Estimated by a model fitted to DFT

{"formula": "sphalerite ZnSe", "case": "Sb at a Zn site next to a missing Zn atom", "xc": "ML-estimated HSE06", "association energy for Sb_Zn(+1) + v_Zn(-2) → Sb_Zn–v_Zn(-1) [eV]": 0.9}